Estimated by a model fitted to DFT

4H-silicon carbide, diffusion of the Sn_{Si}-V_{Si} complex, doubly positive by estimated HSE06 → migration barrier 7.04 eV
zinc(II) oxide, P-Ti pair (PZn–TiZn) by ML-estimated HSE06 → complex binding energy for neutral pair from neutral constituents (positive = bound) -0.21 eV
gallium(III) arsenide, Ba-Zr pair (BaGa–ZrGa) by estimated HSE06 (remark: shallow levels aren't counted) → E(2+/+) - E_VBM 0.01 eV
bulk 2H-molybdenum(IV) sulfide, interstitial Ca (Ca_{i}) diffusion, doubly positive by ML-estimated r2SCAN → migration barrier 1.42 eV
α-quartz germanium oxide (space group P3121, #152), Sc-Si pair (ScGe–SiGe) by ML-HSE06 (remark: shallow levels aren't counted) → E(+/0) - E_VBM 0.94 eV
baddeleyite (zirconium oxide), vacancy-Ni pair (V_{Zr}–Ni_{i}) by surrogate HSE06 → complex binding energy for (V_{Zr}-Ni_{i})⁴⁻ formed from V_{Zr}⁴⁻ + Ni_{i}⁰ (positive = bound) 1.8 eV
2H-WSe2 (space group P63/mmc), Nb on W's site next to interstitial Cr by ML-predicted HSE06 → complex binding energy for Fermi energy at the valence band edge (positive = bound) 1 eV
In2O3 (space group Ia-3), Te migration by the vacancy mechanism, bixbyite, on O's site, paired with a vacancy of O, charge 0 by ML-predicted r2SCAN → migration barrier 3.25 eV
indium(III) phosphide, Mg-Re pair (MgIn–ReIn) by estimated HSE06 → complex binding energy for (Mg_{In}-Re_{In})⁻ formed from Mg_{In}⁻ + Re_{In}⁰ (positive = bound) 0.04 eV
baddeleyite-type hafnium dioxide, Co-Li pair (Co_{i}–Li_{i}) by ML-HSE06 (remark: shallow levels aren't counted) → E(0/2-) - E_VBM 5.57 eV
magnesia, F-Cl pair (F_{O}–Cl_{i}) by estimated HSE06 → complex binding energy for (F_{O}-Cl_{i})⁺ formed from F_{O}⁺ + Cl_{i}⁰ (positive = bound) 0.41 eV
beta-gallia, Fe-Fe pair (Fe_{i}–Fe_{i}) by ML-predicted HSE06 (remark: shallow levels aren't counted) → E(+/0) - E_VBM 3.77 eV
HZO (space group Pc, #7), B-O pair (B_{Hf}–O_{i}), ordered alloy by estimated HSE06 → complex binding energy for neutral pair from neutral constituents (positive = bound) 1.31 eV
fluorite cerium(IV) oxide, vacancy-vacancy pair (VCe–VCe) by ML-HSE06 (remark: shallow levels aren't counted) → E(2-/3-) - E_VBM 1.64 eV
alpha-Al2O3 (space group R-3c), Fe on Al's site next to interstitial Cu by ML-estimated HSE06 (remark: shallow levels aren't counted) → E(3+/2+) - E_VBM 0.57 eV
α-quartz silicon dioxide, Cu-K pair (Cu_{i}–K_{i}) by ML-estimated HSE06 (remark: shallow levels aren't counted) → E(0/2-) - E_VBM 7.54 eV
zinc-blende SiGe, Ga-W pair (GaSi–WGe), ordered alloy by ML-HSE06 → complex binding energy for neutral pair from neutral constituents (positive = bound) 1.41 eV
beta-silicon nitride (space group P63/m, #176), P-S pair (PSi–SN) by ML-predicted HSE06 (remark: shallow levels aren't counted) → E(2-/4-) - E_VBM 5.49 eV
gallium(III) nitride, Hf-F pair (Hf_{Ga}–F_{i}) by ML-HSE06 (remark: shallow levels aren't counted) → E(+/0) - E_VBM 0.23 eV
aluminum nitride, As-Y pair (AsN–YAl) by ML-HSE06 (remark: shallow levels aren't counted) → E(3+/2+) - E_VBM 0.63 eV
A-lanthanum(III) oxide, Fe-Ge pair (FeLa–GeLa) by ML-predicted HSE06 → complex binding energy for Fermi energy at the conduction band edge (positive = bound) -0.39 eV
aluminum arsenide, Te-Ti pair (TeAs–TiAl) by ML-estimated HSE06 → complex binding energy for Fermi energy at mid-gap (positive = bound) 0.27 eV
CaF2 (space group Fm-3m), Au migration by the interstitial mechanism, fluorite-type, charge +1 by ML-HSE06 → migration barrier 1.31 eV
titanium mononitride, diffusion of the Zr_{N}-V_{N} complex by ML-r2SCAN → migration barrier 3.87 eV